Compound & Theory & Remark & Predicted band gap energy by the Tauc method [eV] \\
\hline
non-crystalline Nb20.9Te9O70.1 & ML-r2SCAN with HSE06's shift & a learned potential made the glass; this method failed a lab check & 3.82 \\
non-crystalline aluminum-antimony-selenium (26 at.% Al, 31 at.% Sb and 43 at.% Se) & ML-r2SCAN with HSE06's shift & a learned potential made the glass; this method failed a lab check & 1.11 \\
non-crystalline gallium-germanium-selenium (24 at.% Ga, 23 at.% Ge and 53 at.% Se) & ML-r2SCAN with HSE06's shift & a learned potential made the glass; this method failed a lab check & 1.18 \\
amorphous Ni74In26 oxide & ML-r2SCAN with HSE06's shift & a learned potential made the glass; this method failed a lab check & 2.78 \\
amorphous Ta70Co30 oxide & ML-r2SCAN with HSE06's shift & a learned potential made the glass; this method failed a lab check & 4.46 \\
non-crystalline germanium-antimony-sulfur (55 at.% Ge, 10 at.% Sb and 35 at.% S) & ML-r2SCAN with HSE06's shift & a learned potential made the glass; this method failed a lab check & 0.51 \\
non-crystalline silicon-tellurium-selenium (36 at.% Si, 38 at.% Te and 26 at.% Se) & ML-r2SCAN with HSE06's shift & a learned potential made the glass; this method failed a lab check & 1.57 \\
non-crystalline Sn13Si10.3Ge10O66.7 & ML-r2SCAN with HSE06's shift & a learned potential made the glass; this method failed a lab check & 3.54 \\